Surrogate-model predictions

Compound; Method; Remark; Separation work [J m-2]
Zr(0001) on HfO2(111) (baddeleyite structure); surrogate r2SCAN+rVV10; this method failed a lab check: a work of adhesion's change between two substrates; 2.12